Machine-learning estimates, not calculations

## m-HfO₂, (K_Hf–V_Hf) defect complex
ML-estimated HSE06 hybrid DFT results
binding energy (positive if they attract) (between neutral defects): 2.53 eV

## α-Al2O3 (R-3c), Ag on Al's site next to interstitial Cu
estimated HSE06 hybrid DFT results
remark: shallow levels aren't counted
transition level above valence band (0/-1): 3.71 eV

## 4H-SiC, Ga substituting for Si next to vanadium substituting for Si
estimated HSE06 hybrid DFT results
binding energy (positive if they attract) (between neutral defects): 1.47 eV

## GaN, (Sc_Ga–Y_Ga) defect complex
ML-HSE06 hybrid DFT results
binding energy (positive if they attract) (Fermi level at the valence band's top): 0 eV

## diamond cubic Si (Fd-3m), P on Si's site next to Pd on Si's site
ML-HSE06 hybrid DFT results
binding energy (positive if they attract) (Fermi level at the valence band's top): 0.14 eV

## α-quartz GeO₂ (P3₁21, #152), (Crᵢ–Liᵢ) defect complex
ML-estimated HSE06 hybrid DFT results
remark: shallow levels aren't counted
transition level above valence band (0/-1): 5.19 eV

## GaAs, (V_Ga–Naᵢ) defect complex
estimated HSE06 hybrid DFT results
binding energy (positive if they attract) (Fermi level at the conduction band's bottom): 1.54 eV

## zincblende Si₀.₅Ge₀.₅, (Ni_Ge–V_Si) defect complex, ordered arrangement of the alloy atoms
ML-predicted HSE06 hybrid DFT results
remark: shallow levels aren't counted
transition level above valence band (0/-1): 0.39 eV

## Rh, Re–vacancy pair moving on the Rh sublattice
estimated r2SCAN meta-GGA results
migration barrier: 2.03 eV

## zincblende ZnS (F4̄3m, #216), (N_S–Nb_Zn) defect complex
ML-estimated HSE06 hybrid DFT results
remark: shallow levels aren't counted
transition level below conduction band (0/-1): 0.24 eV

## monoclinic Ga₂O₃, (Br_O–Nb_Ga) defect complex
estimated HSE06 hybrid DFT results
binding energy (positive if they attract) (Br_O(+1) + Nb_Ga(0) → Br_O–Nb_Ga(+1)): 0.05 eV

## Ge, P interstitial migration, triply positive
ML-estimated r2SCAN meta-GGA results
migration barrier: 1.17 eV

## CuAu-type In₀.₅Ga₀.₅As, (Mn_In–Oᵢ) defect complex, ordered arrangement of the alloy atoms
surrogate HSE06 hybrid DFT results
binding energy (positive if they attract) (Mn_In(0) + O_i(0) → Mn_In–O_i(0)): 0.36 eV

## Cu2O (Pn-3m), Be migration by the interstitial mechanism, cuprite, charge +2
ML-estimated r2SCAN meta-GGA results
migration barrier: 0.53 eV

## ZnSe, Mn interstitial migration, singly positive
ML-estimated r2SCAN meta-GGA results
migration barrier: 0.48 eV

## C (Fd3̄m, #227), (Na_C–Si_C) defect complex
ML-predicted HSE06 hybrid DFT results
binding energy (positive if they attract) (Fermi level at the valence band's top): 1.87 eV

## rutile TiO2 (P42/mnm), Lu on Ti's site next to P on Ti's site
ML-predicted HSE06 hybrid DFT results
binding energy (positive if they attract) (Fermi level at mid-gap): 0.25 eV

## BN (F-43m), Ba on B's site next to Na on B's site
estimated HSE06 hybrid DFT results
binding energy (positive if they attract) (between neutral defects): 2.72 eV

## 2H-WS₂ (P6₃/mmc, #194), (Sc_W–Hᵢ) defect complex
ML-HSE06 hybrid DFT results
binding energy (positive if they attract) (between neutral defects): 2.08 eV

## beta-Si₃N₄, (Al_Si–K_Si) defect complex
estimated HSE06 hybrid DFT results
binding energy (positive if they attract) (between neutral defects): 1.3 eV

## InP, (P_In–Ti_In) defect complex
ML-predicted HSE06 hybrid DFT results
remark: shallow levels aren't counted
transition level above valence band (+1/0): 1.14 eV

## quartz (SiO₂) (P3₂21, #154), (C_O–Sc_Si) defect complex
ML-HSE06 hybrid DFT results
binding energy (positive if they attract) (Fermi level at mid-gap): 0.09 eV

## cubic Y2O3 (Ia-3), Al on Y's site next to C on O's site
ML-HSE06 hybrid DFT results
binding energy (positive if they attract) (between neutral defects): 1.39 eV

## wurtzite AlN (P63mc), Hf on Al's site next to Te on N's site
estimated HSE06 hybrid DFT results
binding energy (positive if they attract) (Hf_Al(0) + Te_N(0) → Hf_Al–Te_N(0)): 1.47 eV